Estimated by a model fitted to DFT

alpha-quartz SiO2 (space group P3221), Al on Si's site next to Lu on Si's site by ML-HSE06 (remark: shallow levels aren't counted) => (0/-1) CTL above the VBM 1.76 eV
diamond-cubic carbon (space group Fd-3m), Va_C-mediated Br_C diffusion, charge state 0 by estimated r2SCAN => migration barrier 8.54 eV
wurtzite GaN (space group P63mc), B on Ga's site next to Na on Ga's site by ML-HSE06 => binding energy for (B_Ga-Na_Ga)⁺¹ formed from B_Ga⁰ + Na_Ga⁺¹ (positive = bound) 1.02 eV
zinc blende Si0.5Ge0.5 (space group F-43m), B–P complex (B_Ge–P_Si), an ordered alloy by ML-predicted HSE06 => binding energy for (B_Ge-P_Si)⁰ formed from B_Ge⁻¹ + P_Si⁺¹ (positive = bound) 0.23 eV
alpha-Al2O3 (space group R-3c), Be on Al's site next to Be on Al's site by surrogate HSE06 (remark: shallow levels aren't counted) => (0/-1) CTL above the VBM 1.63 eV
ordered Hf0.5Zr0.5O2 (space group Pc), Be–Sr complex (Be_Zr–Sr_Hf), an ordered alloy by estimated HSE06 => binding energy for (Be_Zr-Sr_Hf)⁻⁴ formed from Be_Zr⁻² + Sr_Hf⁻² (positive = bound) -0.05 eV
zinc blende boron nitride (space group F-43m), Cu diffusing interstitially, charge state +2 by ML-predicted HSE06 => migration barrier 1.08 eV
diamond cubic silicon (space group Fd-3m), Au–Cu complex (Au_Si–Cu_i) by ML-estimated HSE06 => binding energy for Fermi level in the middle of the gap (positive = bound) 0.76 eV
diamond-cubic Ge (space group Fd-3m), Te on Ge's site next to Zn on Ge's site by surrogate HSE06 => binding energy for (Te_Ge-Zn_Ge)⁰ formed from Te_Ge⁺² + Zn_Ge⁻² (positive = bound) 1.45 eV
InP (space group F-43m), I migration by the interstitial mechanism, zinc-blende, charge +1 by ML-predicted r2SCAN => migration barrier 1.04 eV
rutile TiO2 (space group P42/mnm), C on Ti's site next to interstitial K by ML-HSE06 => binding energy for neutral pair from neutral constituents (positive = bound) 0.76 eV
hafnium orthosilicate (HfSiO4) (space group I4_1/amd), C–Sc complex (C_O–Sc_Hf) by ML-HSE06 => binding energy for (C_O-Sc_Hf)⁺¹ formed from C_O⁺² + Sc_Hf⁻¹ (positive = bound) 1.16 eV